Surrogate-model predictions

Crystal & Space group & System & Method & Result \\
\hline
wurtzite BeO & P63mc & Ag on Be's site next to interstitial Cu & estimated HSE06 & pair binding energy (positive means attraction) for Ag_Be^{-1} + Cu_i^{+2} ⇌ (Ag_Be–Cu_i)^{+1} 2.11 eV \\
wurtzite AlN & P63mc & complex formed by lithium substituting for aluminum and iodine substituting for nitrogen (Li_Al–I_N) & estimated HSE06 & pair binding energy (positive means attraction) for I_N^{+2} + Li_Al^{-1} ⇌ (I_N–Li_Al)^{+1} 2.6 eV \\
4H-SiC & P63mc & F on C's site next to F on C's site & ML-HSE06 & pair binding energy (positive means attraction) for Fermi energy at mid-gap 0.93 eV \\
monoclinic HfO2 & - & complex formed by tin substituting for hafnium and nitrogen substituting for oxygen (Sn_Hf–N_O) & ML-estimated HSE06 & pair binding energy (positive means attraction) for N_O^{-1} + Sn_Hf^{-2} ⇌ (N_O–Sn_Hf)^{-3} -0.6 eV \\